Estimates, from a fitted model

Columns: ML-estimated bulk modulus [GPa]; ML-estimated formation enthalpy [eV/atom]
GdPt$_{1.41}$Pb$_{0.59}$ is 119 -0.93
Ce3V2N6 is 175 -1.60
Ce$_2$Ge$_2$O$_7$ is 124 -2.93
CoLa$_2$O$_9$Ta$_2$ is 149 -3.17
Na6DySb3 is 28.1 -0.63
ReB$_{1.7}$C$_{0.3}$ is 357 -0.34
Sn6I is 37.9 -0.14
Fe0.4Mn0.6 is 121 -0.04
V$_{0.5}$W$_{0.5}$ReRu is 316 -0.08
Al$_9$BaCr$_2$ is 76 -0.21
F$_6$FeMg$_2$ is 99 -3.39
nickel metasilicate (NiSiO$_3$) is 141 -2.38
Rb2W15S19 is 54 -0.73
Ba$_4$Nb$_2$O$_9$ is 72 -3.17
Sr0.6Ba0.4AlH5 (Pna21) is 38.2 -0.38
TmTi2Al4 is 99 -0.46
Co$_2$Si$_3$ is 180 -0.39
Sr1.25Ca0.75PO3 is 77 -3.03
CoAl₅Ce is 98 -0.47
Tb2CoAlO6 is 205 -3.18
H$_{12}$MgO$_{14}$Tl$_2$W$_2$ is 28.6 -1.40
AlHf$_2$LiO$_6$ is 170 -3.52
Nb$_{0.93}$Mo$_{0.07}$Si$_2$ is 194 -0.55
NdO$_3$Pr is 138 -3.73